{"compound": "Hf18Nb2VBi6", "space_group": "P-62m, No. 189", "method": "ML-r2SCAN", "ε2^inter(0.5 eV)": 61}
{"compound": "BaCaTi2CuPdO12", "space_group": "P312, No. 149", "method": "ML-r2SCAN", "valence-band separation Ev1 − Ev2 within the VBM spin channel [eV]": 0.061}